compound & space group & functional & Debye temperature [K] \\
\hline
gold aluminum oxide AuAlO$_3$ & R$\bar{3}$ & ML-r2SCAN+rVV10 & 408 \\
barium indium carbide Ba$_7$In$_3$C$_2$ & Cmmm & ML-DFT (r2SCAN) & 159 \\
intermetallic CrPt$_9$Al$_2$ & P4/mmm & ML-DFT (r2SCAN) & 315 \\
CoSrAs$_2$O$_7$ & P2$_1$/c & ML-r2SCAN+U & 387 \\
intermetallic Nb$_4$W$_3$Al$_{16}$ & P4/mmm & ML-DFT (r2SCAN) & 530 \\
La5Au4Y & P4/mmm & ML-DFT (r2SCAN) & 161 \\
intermetallic LaY$_2$In$_6$ & P6/mmm & ML-DFT (r2SCAN) & 231 \\
C6H5BrO7PbS & P212121 & ML-r2SCAN+rVV10 & 269 \\
silver bismuth tin selenide AgBiSn$_2$Se$_4$ & P2/m & ML-r2SCAN+rVV10 & 206 \\
TlVO$_9$S$_2$ & P2$_1$2$_1$2$_1$ & ML-DFT (r2SCAN) & 275 \\
intermetallic Mn$_2$PtBa$_6$ & P$\bar{3}$1m & ML-r2SCAN+rVV10 & 106 \\
intermetallic Y$_2$RhIn$_8$ & P4/mmm & ML-DFT (r2SCAN) & 248 \\
intermetallic BaSrIr$_2$Sn$_4$ & Amm2 & ML-DFT (r2SCAN) & 211 \\
calcium aluminum oxide CaAl$_2$O$_4$ & Fd$\bar{3}$m & ML-DFT (r2SCAN) & 583 \\
SrHfP$_2$O$_8$ & C2/c & ML-DFT (r2SCAN) & 421 \\
La4AlTe3 & Cmmm & ML-r2SCAN+rVV10 & 223 \\